ML-r²SCAN predicts that BaPb3O4 (P-62c) has a bulk modulus (K) of 31 GPa.
ML-r²SCAN predicts that Be2WCo (No. 62) has a bulk modulus (K) of 227 GPa.
ML-r²SCAN gives VGaTh3S7 (No. 173) a bulk modulus (K) of 67 GPa.
ML-r²SCAN predicts that Hf3AsC2 (P63/mmc) has a bulk modulus (K) of 194 GPa.
ML-r2SCAN+U gives Ca5MoP6O24 (No. 1) a bulk modulus (K) of 68 GPa.
ML-r2SCAN+rVV10 predicts that Al2La2I (No. 194) has a bulk modulus (K) of 53 GPa.
ML-r2SCAN+rVV10 predicts that Cu4Tm2K3Br13 (No. 201) has a bulk modulus (K) of 22 GPa.
ML-r²SCAN gives PrThSi2B4 (R-3m) a bulk modulus (K) of 137 GPa.
ML-r²SCAN predicts that Nb2PS (No. 44) has a bulk modulus (K) of 178 GPa.
ML-r²SCAN predicts that Zn2Zr5Sb (No. 140) has a bulk modulus (K) of 109 GPa.
ML-r2SCAN+rVV10 gives C15H12CdP4O4 (P3m1) a bulk modulus (K) of 18 GPa.
ML-r²SCAN predicts that InMnFe2 (No. 160) has a bulk modulus (K) of 106 GPa.
ML-r2SCAN+rVV10 predicts that Ga4Sb3As (R3m) has a bulk modulus (K) of 59 GPa.
ML-r²SCAN gives ZnCa5N4 (No. 59) a bulk modulus (K) of 74 GPa.
ML-r²SCAN predicts that Ni2Y3Rh2 (No. 12) has a bulk modulus (K) of 102 GPa.
ML-r²SCAN predicts that Ag2CuMg4 (No. 166) has a bulk modulus (K) of 59 GPa.